Rough figures, taken from calculations and perturbed at random

{"compound": "monoclinic HfO2", "space_group": "P21/c", "system": "S on O's site next to a vacancy of O", "method": "approximate HSE06", "remark": "a level of S_O–v_O may be missing", "charge transition level (+4/+2) below the conduction band minimum [eV]": 4.55}